Machine-learning estimates, not calculations

## P63/mmc CrSb(0001) on top of I4/mmm MoSi2(001)
surrogate r2SCAN+rVV10 results
work of separation W_sep: 2.47 J/m^2

## C2221 BaNb2O6(010) on top of F-43m AlSb(110)
surrogate r2SCAN+rVV10 results
work of separation W_sep: 1.04 J/m^2

## Ba(110) coating on B-terminated aluminium diboride-type ZrB2(0001)
surrogate r2SCAN+rVV10 results
remark: this method has passed no lab check, and failed one on pairs that react
work of separation W_sep: 3.19 J/m^2

## Pnma Cr3C2(001) on top of Pm-3m CoGa(110)
surrogate r2SCAN+rVV10 results
work of separation W_sep: 3.98 J/m^2